# Learned estimates of DFT results for known or invented materials

We ran ML-r2SCAN meta-GGA on SrZrGeO₅ [P2₁/c, #14] and found that its static relative permittivity is 15.5.
When scandium tantalate [I-42m, #121] is calculated with ML-r2SCANh, the static relative permittivity is 35.3.
We ran ML-r2SCAN+U and HSE06 on Mn₃FeHg₂Ge₃O₁₂ [Pnma, #62] and found that its static relative permittivity is 12.0.
When C12H15NO5 [P21] is calculated with ML-r2SCAN+U and HSE06, the static relative permittivity is 3.86.
We ran ML-r2SCAN+U on BiBSeO₆ [P-31c, #163] and found that its static relative permittivity is 26.7.
We ran ML-r2SCAN meta-GGA on BaAl₂P₂ [P2₁/c, #14] and found that its static relative permittivity is 17.0.
When Rb₃TcH₈ [I-42m, #121] is calculated with ML-r2SCAN and HSE06, the static relative permittivity is 7.5.
We ran ML-r2SCAN, with HSE06's ε∞ on Sr₂La₂YZr₂ScO₁₂ [Pc, #7] and found that its static relative permittivity is 30.7.
When Ni₂FeAlV₂O₈ [P3, #143] is calculated with ML-r2SCAN+U, with HSE06's ε∞, the static relative permittivity is 14.1.
We ran ML-r2SCAN+U, with HSE06's ε∞ on Ga₁₁O₁₂ [P-1, #2] and found that its static relative permittivity is 10.1.
When MgW₂O₇ [P-1, #2] is calculated with ML-r2SCAN+U and HSE06, the static relative permittivity is 16.7.
When SrGeF5 [C2/c] is calculated with ML-r2SCAN+U and HSE06, the static relative permittivity is 7.3.
When RbMn₂Ga₅Hg₂Te₁₂ [P1, #1] is calculated with ML-r2SCAN meta-GGA, the static relative permittivity is 13.4.
We ran ML-r2SCAN and r2SCAN+rVV10 on Rb₂SrUTe₄ [P2/m, #10] and found that its static relative permittivity is 10.5.
We ran ML-r2SCAN meta-GGA on Ba₃LaInO₆ [R-3c, #167] and found that its static relative permittivity is 19.5.
We ran ML-HSE06 hybrid DFT on Lu₂NbSeO₂ [C2/m, #12] and found that its static relative permittivity is 17.6.